ML estimates for materials that may not exist (not first-principles results).

We ran ML-hybrid DFT (HSE06) on a (100)-oriented AlLiCs₂F₆ surface (Fm3̄m, cubic) (from the bulk band edges) and found that its ionization potential is 8.03 eV.
We ran ML-r²SCAN+rVV10 on a (010)-oriented SnCs₂As₂ surface (Ibam, orthorhombic) (from the bulk band edges) and found that its ionization potential is 2.64 eV.
We ran ML-r²SCAN+rVV10 on the (111) surface of KHgPS3 (Cmce) (from the bulk band edges) and found that its ionization potential is 5.29 eV.
When a (201̄)-oriented MoRb₂O₃S surface (C2/m, monoclinic) (from the bulk band edges) is calculated with ML-hybrid DFT (HSE06), the ionization potential is 5.43 eV.